Calculated results with some random noise added

Formula	Symmetry	Case	Method	Remark	Result
cubic BAs	F-43m	As-site vacancy (V_As)	approximate HSE06	v_As(+1) can rearrange into a lower defect; v_As(0) can rearrange into a lower defect	transition level below conduction band (+1/0) 1.27 eV
wurtzite GaN	P63mc	Sn on Ga's site next to Sn on Ga's site	approximate HSE06	at or just beyond a band edge in HSE06	transition level below conduction band (+1/0) 0.11 eV
alpha-Al2O3	R-3c	N on O's site next to Y on Al's site	approximate HSE06	-	transition level below conduction band (+1/0) 5.91 eV
zircon-type HfSiO4	-	P–Al defect pair (P_Si–Al_Si)	approximate HSE06	Al_Si–P_Si(-2) has rearranged away from the named sites	transition level below conduction band (0/-2) 1.09 eV
wurtzite AlN	-	Ca–C defect pair (Ca_Al–C_N)	approximate HSE06	-	transition level below conduction band (-1/-2) 1.52 eV
monoclinic ZrO2	-	N–Ge defect pair (N_O–Ge_Zr)	approximate HSE06	Ge_Zr–N_O(+5) has rearranged away from the named sites	transition level below conduction band (+5/+4) 4.28 eV
wurtzite ZnO	P63mc	vacancy–Ag defect pair (V_Zn–Ag_Zn)	approximate HSE06	-	transition level below conduction band (-2/-3) -0.07 eV
HfZrO4	Pc	Sr on Hf's site next to Ta on Hf's site, an ordered alloy	approximate HSE06	-	transition level below conduction band (-1/-2) 0.47 eV
InGaZnO4	P2/m	W–Sn defect pair (W_In–Sn_In), an ordered alloy	approximate HSE06	-	transition level below conduction band (+3/+2) 0.61 eV